ML-r²SCAN predicts that ZnBeSi<sub>2</sub>O<sub>6</sub> (Ibam) has an energy of formation of -2.71 eV per atom.

ML-r2SCAN+U gives Ba<sub>4</sub>CaMgZr<sub>2</sub>O<sub>10</sub> (Cmc2<sub>1</sub>) a static permittivity of 24.0.

ML-r²SCAN predicts that Li2HgRhF8 (P-1) (remark: without LO-TO splitting) has a top optical phonon of 611 cm⁻¹.

ML-r²SCAN gives Ba<sub>2</sub>TiPt<sub>2</sub>O<sub>8</sub> (R-3m) (at T = 300 K) an isotopically pure lattice thermal conductivity of 5.9 W/(m K).

ML-r2SCAN+rVV10 gives non-crystalline Zr–Si–Ta–O (22.4 at.% Zr, 5.2 at.% Si, 4.9 at.% Ta and 67.5 at.% O) (remark: a learned potential made the glass) a density of 5.44 g/cm³.

ML-r2SCAN+rVV10 gives (NF<sub>3</sub>)(CF<sub>4</sub>) (Cmcm) a hole mass of 14.5 m_e.

ML-r2SCAN+rVV10 predicts that Li<sub>2</sub>MgGa<sub>3</sub>Te<sub>6</sub> (R-3m) has a bulk modulus of 38.6 GPa.

ML-r2SCAN+rVV10 predicts that the (121) surface of RbSrCl3 (Pnma) has a surface energy of 0.35 J/m².

ML-r²SCAN gives ordered Zr<sub>0.5</sub>Ti<sub>0.5</sub>Si (Fm-3m) a shear modulus of 55 GPa.

ML-r²SCAN gives the LuOF (01-12) surface (R-3m) an ionization potential of 6.80 eV.

ML-r2SCAN+rVV10 predicts that KSb (Pnma) has a mean linear thermal expansion at 300 K of 26.0 ppm/K.

ML-G0W0 with spin-orbit coupling predicts that Pb<sub>2</sub>ZnS<sub>3</sub> (P-3m1) has a predicted band gap of 0.94 eV.

ML-r2SCAN+rVV10 predicts that P21/m Ir4Si5(001) on P63/mmc MoSe2(0001) (remark: this method failed a lab check) has a work of separation of 0.72 J/m².

an ML model of a dielectric-dependent hybrid + SOC gives the β-Al<sub>0.75</sub>Ga<sub>1.25</sub>O<sub>3</sub>/β-Al<sub>1.5</sub>In<sub>0.25</sub>Ga<sub>0.25</sub>O<sub>3</sub> interface on β-Al<sub>1.5</sub>In<sub>0.5</sub>O<sub>3</sub>(001) (remark: this method failed a lab check) a hole barrier from the first layer into the second of 0.25 eV.

ML-r2SCAN+rVV10 with HSE06 band edges predicts that the Ca<sub>2</sub>Sn (001)/InP (110) interface has a valence offset (film less substrate) of 1.25 eV.

ML-r2SCAN+rVV10 gives the Mg<sub>2</sub>Cr<sub>2</sub>S<sub>5</sub> (001) surface (C2/m) a surface energy of 0.78 J/m².